GaNi$_2$Zr$_2$Sb [I-42d] by ML-r²SCAN -> maximum piezoelectric energy-harvesting figure of merit (FOM) 0.3 GPa
Ir$_{16}$AgCd$_3$Ti$_4$Sc$_8$ [Immm] by ML-r²SCAN -> magnetic moment 0.00 Bohr magnetons per atom
Sc$_2$Y$_6$PSe$_3$ [C2/m] by ML-r2SCAN+rVV10 -> lowest bulk plasmon energy 15 eV
ScBaTe [P4/nmm] by ML-r2SCAN+rVV10 -> hydrostatic bulk modulus 32 GPa
Ni4BIr [P4/mmm] by ML-r²SCAN -> C$_{abs}$/V of a small sphere in water (400–700 nm) 15 μm²/μm³
RuMo$_3$Ba$_{11}$O$_{24}$ [P6$_3$mc] by ML-r²SCAN -> hole density-of-states effective mass 11 m0
Zr$_2$Eu$_2$SrS$_7$ [I4/mmm] by ML-r2SCAN+rVV10 -> stiffness coefficient c$_{44}$ 24 GPa
Ir$_9$Ag$_6$Zn$_{26}$Ho$_{15}$ [P6$_3$/mcm] by ML-r²SCAN -> ε$_2$ at 1 eV excluding the intraband (Drude) term 47
MgBOF$_9$ [P2$_1$/c] by ML-r2SCAN+rVV10 -> vibrational free energy F$_{vib}$ at T = 100 K 70 meV per atom
Sn$_3$In$_4$Ti [I4/mmm] by ML-HSE -> estimated E$_g$ (with SOC) 0.0 eV
Sr2Ni4SbAs3 [P312] by ML-r²SCAN -> R(450 nm) 31 %
BaSe$_2$O$_5$(001) [C2/c] by ML-r2SCAN+U -> estimated band gap energy at the crystal face 3.7 eV